Task: estimate the ML-r2SCAN+rVV10 result for Ir(111) bonded to zinc blende-structured SiC(110) (remark: this method failed a lab check).
Answer: work of separation 4.0 J/m²

Q: What does ML-DFT-r2SCAN give for NaBeVO4 (I-4)?
A: The electronic permittivity by r2SCAN is 3.0.

Task: estimate the ML-r2SCANh result for MgZn31O16S16 (C2, #5).
Answer: formation energy -1.3 eV/atom

Task: estimate the ML-DFT-r2SCAN result for Sn3Ir on top of amorphous Al2O3 (remark: a learned potential made the glass; this method failed a lab check).
Answer: effective work function 4.2 eV